Read every value below as a machine-learned estimate of what the stated method would give, not as a calculation or measurement. Some random noise has been added.

For the relaxed separation work for the Au(111)/pseudobrookite-type Ta3N5(011) interface after the addition of Cl at 7.1 atoms per nm² (remark: this method failed its lab check), the ML-estimated r2SCAN+rVV10 value is 1.09 J/m².
As for the Ca_Ga substitutional defect as a nearest neighbour of interstitial Nb in In0.5Ga0.5As, with In and Ga in alternate (001) planes (the real alloy is mostly random) (remark: all defects neutral), the pair binding energy with ML-estimated HSE06 comes out at 1.34 eV.
With ML-estimated HSE06, the pair binding energy (neutral charge states, negative if unbound) for the Al-on-Si substitution immediately neighbouring a single Re atom replacing Si in SiO2 (P3221) is about 2.79 eV.
Evaluating the defect binding energy (pair and separate parts all uncharged, positive means bound) for Si with interstitial Pt sitting right next to the Ti interstitial with ML-estimated HSE06 gives 1.0 eV.
Property: relaxed separation work (lower of the values for leaving the impurity on the film or on the substrate); system: Ag(001) on quartz-type SiO2(0001) with B at a coverage of 0.67 ML where the two meet (remark: this method failed a lab check: a work of adhesion's change between two substrates); ML-estimated r2SCAN+rVV10 value: 0.4 J/m².
For a layer of Fe(110) on a substrate of rutile-type ZnF2(110) with H impurities at 1.2e15 cm⁻² sandwiched between them (remark: this method failed a lab check: a work of adhesion's change between two substrates), ML-estimated r2SCAN+rVV10 gives the relaxed film-substrate work of separation as about 1.0 J/m2.
ML-estimated HSE06 | a vacancy with four Sn on neighbouring lattice sites in germanium after capturing the Na interstitial (remark: all defects neutral) | binding energy of the added interstitial | 0.7 eV
Within ML-estimated HSE06, the defect-defect binding energy for the Pd-on-Si substitution and a single W atom replacing Si on neighbouring sites in silicon (remark: all defects neutral) comes to 1.0 eV.
The ML-estimated HSE06 functional places the binding energy (energy released when two neutral defects form a neutral pair) for a complex of an interstitial Hf atom and one F atom in an interstitial position at nearest-neighbour separation in SiGe at 1.8 eV.
In this work, the interfacial work of separation (both surfaces relaxed, impurity retained by the one that binds it more strongly) for the Re(0001)/MoO2(010) (tugarinovite structure) junction incorporating P at a dose of 9.9e14 cm^-2 (remark: not checked against measurements) at the ML-estimated r2SCAN level is about 0.13 J/m2.
Modelling Sb occupying one Si site sitting between the YB12 film and the Si(110) surface (remark: an idealized interface) with ML-estimated r2SCAN, one finds that the segregation energy (minimum dopant energy over interface sites minus its energy within the semiconductor) is -0.53 eV.
With the ML-estimated HSE06 functional, the neutral binding energy (referenced to the two isolated neutral defects, positive if pairing is favoured) for the nearest-neighbour pair of an interstitial Na atom and Cu on the Zn sublattice in ZnSe (F-43m) works out to 2.47 eV.
For the neutral-pair binding energy for C at a site normally held by As in the first coordination shell of Fe at an interstitial site in AlAs (F-43m), the ML-estimated HSE06 value is about 1.8 eV.
We consider a defect pair in In0.5Ga0.5As, with In and Ga in alternate (001) planes (the real alloy is mostly random) with a single W interstitial next to the N-on-As substitution, for which the ML-estimated HSE06 association energy (energy released on pairing, with all species neutral) is 2.1 eV.
For a system consisting of a single Ta interstitial at the interface that Si(111) forms with VGe2 (remark: an idealized interface), the ML-estimated r2SCAN interfacial segregation energy is -2.5 eV.
If you need the relaxed work of separation (cost per unit area of detaching the film, with the impurity on the more favourable face) for CaF2(111) (fluorite structure) coated with Ag(001), with 6.7e14 Ti atoms per square centimetre at the boundary (remark: not checked against measurements), ML-estimated r2SCAN gives 0.9 J/m².
